Surrogate-model predictions

Compound; Space group; System; Theory; Result
c-In2O3; -; Cr–Ti complex (Cr_i–Ti_In); surrogate HSE06 hybrid DFT; binding energy (positive if they attract) (Ti_In(+1) + Cr_i(0) → Ti_In–Cr_i(+1)) 0.29 eV
monoclinic HfZrO4; Pc, #7; vacancy–Fe complex (VZr–FeHf), an ordered alloy; estimated HSE06 hybrid DFT; binding energy (positive if they attract) (Fermi level at the host's own trapped hole's level) 0.52 eV
monoclinic Ga2O3; -; S–Mn complex (SO–MnGa); ML-predicted HSE06 hybrid DFT; binding energy (positive if they attract) (Mn_Ga(0) + S_O(+2) → Mn_Ga–S_O(+2)) 0.38 eV
monoclinic ZrO2; P21/c; Ge on Zr's site next to interstitial K; ML-estimated HSE06 hybrid DFT; binding energy (positive if they attract) (Ge_Zr(-2) + K_i(+1) → Ge_Zr–K_i(-1)) 0.87 eV
baddeleyite-type HfO2; -; Se–Na complex (SeO–NaHf); surrogate HSE06 hybrid DFT; binding energy (positive if they attract) (Na_Hf(+1) + Se_O(+4) → Na_Hf–Se_O(+5)) 4.84 eV
2H-WS2; -; Li–P complex (Li_i–P_W); ML-estimated HSE06 hybrid DFT; binding energy (positive if they attract) (between neutral defects) 2.03 eV
wurtzite ZnO; P63mc; In on Zn's site next to Se on O's site; ML-estimated HSE06 hybrid DFT; binding energy (positive if they attract) (In_Zn(+1) + Se_O(0) → In_Zn–Se_O(+1)) -0.08 eV
sinoite (Si2N2O); -; Cl–As complex (ClN–AsSi); estimated HSE06 hybrid DFT; binding energy (positive if they attract) (Fermi level at the conduction band's bottom) 0.21 eV
diamond cubic Si; Fd-3m; Ag on Si's site next to interstitial O; ML-predicted HSE06 hybrid DFT; binding energy (positive if they attract) (Ag_Si(0) + O_i(0) → Ag_Si–O_i(0)) 0.5 eV
α-quartz GeO2; -; Be–Na complex (Be_i–Na_Ge); ML-estimated HSE06 hybrid DFT; binding energy (positive if they attract) (Fermi level at the conduction band's bottom) 2.11 eV
low quartz (SiO2); -; Li–F complex (Li_i–F_i); ML-estimated HSE06 hybrid DFT; binding energy (positive if they attract) (between neutral defects) 6.88 eV
4H-SiC; -; O–Sc complex (O_i–Sc_Si); ML-HSE06 hybrid DFT; binding energy (positive if they attract) (Fermi level at mid-gap) 0.73 eV
MgO; -; Sn–Be complex (SnMg–BeMg); ML-estimated HSE06 hybrid DFT; binding energy (positive if they attract) (Be_Mg(0) + Sn_Mg(+2) → Be_Mg–Sn_Mg(+2)) 0.42 eV
romarchite (SnO); -; Zn–Mo complex (ZnSn–MoSn); ML-estimated HSE06 hybrid DFT; binding energy (positive if they attract) (between neutral defects) 1.14 eV
zinc-blende CdTe; F-43m; W on Cd's site next to interstitial N; ML-predicted HSE06 hybrid DFT; binding energy (positive if they attract) (W_Cd(0) + N_i(-1) → W_Cd–N_i(-1)) 0.51 eV
tetragonal ZrSiO4; I4_1/amd, #141; Mo–K complex (MoZr–KSi); ML-predicted HSE06 hybrid DFT; binding energy (positive if they attract) (K_Si(-1) + Mo_Zr(+2) → K_Si–Mo_Zr(+1)) 1.42 eV
GaN; -; Be–W complex (Be_i–W_Ga); ML-estimated HSE06 hybrid DFT; binding energy (positive if they attract) (W_Ga(0) + Be_i(+2) + 2 e⁻ → W_Ga–Be_i(0)) 1.16 eV
hexagonal La2O3; P-3m1, #164; Mg–In complex (MgLa–InLa); ML-HSE06 hybrid DFT; binding energy (positive if they attract) (between neutral defects) 0.23 eV
rhombohedral LaAlO3; R-3c; Sn on Al's site next to interstitial Be; estimated HSE06 hybrid DFT; binding energy (positive if they attract) (Sn_Al(+1) + Be_i(0) → Sn_Al–Be_i(+1)) 0.46 eV
Ge; -; Co interstitial defect complexed with a substitutional vanadium atom; estimated HSE06 hybrid DFT; binding energy (positive if they attract) (between neutral defects) 1.42 eV
tetragonal SrTiO3; I4/mcm; Si on Sr's site next to W on Ti's site; ML-HSE06 hybrid DFT; binding energy (positive if they attract) (Si_Sr(0) + W_Ti(+1) → Si_Sr–W_Ti(+1)) 0.16 eV
zircon-type HfSiO4; -; Na–Ta complex (Na_i–Ta_Si); surrogate HSE06 hybrid DFT; binding energy (positive if they attract) (Ta_Si(0) + Na_i(+1) → Ta_Si–Na_i(+1)) 0.37 eV
wurtzite AlN; P63mc; In on Al's site next to Mo on Al's site; ML-HSE06 hybrid DFT; binding energy (positive if they attract) (Fermi level at mid-gap) 0 eV
monoclinic InGaZnO4; P2/m, #10; H–Al complex (H_i–Al_In), an ordered alloy; surrogate HSE06 hybrid DFT; binding energy (positive if they attract) (Al_In(0) + H_i(+1) → Al_In–H_i(+1)) 0.19 eV
cubic BAs; F-43m; Hf on B's site next to In on B's site; ML-HSE06 hybrid DFT; binding energy (positive if they attract) (Hf_B(+1) + In_B(0) → Hf_B–In_B(+1)) -0.07 eV
sphalerite (ZnS); -; O–Ag complex (OS–AgZn); estimated HSE06 hybrid DFT; binding energy (positive if they attract) (between neutral defects) 0.57 eV
GaAs; -; Li–S complex (Li_i–S_As); ML-estimated HSE06 hybrid DFT; binding energy (positive if they attract) (S_As(+1) + Li_i(+1) + 2 e⁻ → S_As–Li_i(0)) -0.03 eV
2H-MoS2; P6_3/mmc, #194; Sb–Re complex (SbMo–ReMo); ML-HSE06 hybrid DFT; binding energy (positive if they attract) (between neutral defects) 1.37 eV
corundum (Al2O3); -; Ti–As complex (TiAl–AsAl); ML-predicted HSE06 hybrid DFT; binding energy (positive if they attract) (As_Al(0) + Ti_Al(+1) → As_Al–Ti_Al(+1)) 0.42 eV
zincblende SiGe; F-43m, #216; P–Be complex (PSi–BeSi), an ordered alloy; surrogate HSE06 hybrid DFT; binding energy (positive if they attract) (Be_Si(-2) + P_Si(+1) → Be_Si–P_Si(-1)) 0.58 eV
rutile SnO2; P42/mnm; Si on Sn's site next to interstitial vanadium (V, which isn't a vacancy); surrogate HSE06 hybrid DFT; binding energy (positive if they attract) (Fermi level at the valence band's top) 0.62 eV
cuprite Cu2O; -; Fe–Cl complex (Fe_i–Cl_O); estimated HSE06 hybrid DFT; binding energy (positive if they attract) (Cl_O(+1) + Fe_i(+1) → Cl_O–Fe_i(+2)) -0.53 eV